* Ra₂CaWO₆ in I4/m: ML-r²SCAN phonon cutoff frequency 807 1/cm
* BaRaO₂ in C2/c: ML-r²SCAN phonon cutoff frequency 418 1/cm
* AlGaP₃ in C2/m: ML-r²SCAN phonon cutoff frequency 488 1/cm
* RaLa₂O₄ in Fd3̄m: ML-r²SCAN phonon cutoff frequency 504 1/cm
* Ca₄FeMoRh₇W₇ in Cmcm: ML-r²SCAN phonon cutoff frequency 298 1/cm
* AgSn2AsSe6 in C2/c: ML-r2SCAN+rVV10 phonon cutoff frequency 246 1/cm
* Pb₈Ti₁₅MoO₄₀ in Pm: ML-r²SCAN phonon cutoff frequency 884 1/cm
* Mn₃Ga in Pnma: ML-r²SCAN phonon cutoff frequency 264 1/cm
* InGeO in P2₁3: ML-r²SCAN phonon cutoff frequency 504 1/cm
* Cd₄Te₃O in P1̄: ML-r2SCAN+rVV10 phonon cutoff frequency 438 1/cm
* La₃NiCo₃Ge₂ in Cm: ML-r²SCAN phonon cutoff frequency 243 1/cm
* SrAl2N2 in P63/mmc: ML-r²SCAN phonon cutoff frequency 703 1/cm
* ZrNi2Bi3 in I4/mmm: ML-r²SCAN phonon cutoff frequency 205 1/cm
* CaYAgSe₂S in Cmcm: ML-r²SCAN phonon cutoff frequency 279 1/cm
* SrAl₂Te₄ in I4̄: ML-r2SCAN+rVV10 phonon cutoff frequency 353 1/cm
* C₁₀H₁₄B₂Cl₄MnGe₂O₄ in P1̄: ML-r2SCAN+rVV10 phonon cutoff frequency 3402 1/cm
* K₂Rb₃Y₂B₃O₁₀ in P1̄: ML-r²SCAN phonon cutoff frequency 1352 1/cm
* Cs₄BeCd₃Se₂O₁₂ in Fddd: ML-r²SCAN phonon cutoff frequency 890 1/cm
* Ca3CoON2 in P4/mmm: ML-r²SCAN phonon cutoff frequency 790 1/cm
* Ce₃NiGe₂ in Pnma: ML-r²SCAN phonon cutoff frequency 200 1/cm
* LaSc₁₂In₅Ga₂Re₉ in Ima2: ML-r²SCAN phonon cutoff frequency 288 1/cm
* Hf₃Co₂Cu₂Sb₄ in Cmm2: ML-r²SCAN phonon cutoff frequency 263 1/cm
* Y₂(CN₂)₃ in C2/m: ML-r²SCAN phonon cutoff frequency 2306 1/cm
* PaO(BO3) in P-1: ML-r²SCAN phonon cutoff frequency 1493 1/cm